Paired I-on-Ba and Ba-on-I antisites in BaI2O6 [P21, no. 4] (charge: 0) was studied in ML-DFT-r2SCAN, where its energy required to interchange two atoms on nearby lattice sites equals 3.1 eV.
Within ML-r2SCAN+U, paired Co-on-Ti and Ti-on-Co antisites in CoLa2O6Ti [R-3, no. 148] (charge: 0) is found to have an energy required to interchange two atoms on nearby lattice sites of 1.1 eV.
Zn and Ge on each other's sites in ZnGe [P-1] (charge: 0) was studied in ML-DFT-r2SCAN, where its energy required to interchange two atoms on nearby lattice sites equals 0.4 eV.
Within ML-r2SCAN+U, paired Rb-on-Ti and Ti-on-Rb antisites in O3RbTi [C2/m, no. 12] (charge: 0) is found to have an energy required to interchange two atoms on nearby lattice sites of 3.6 eV.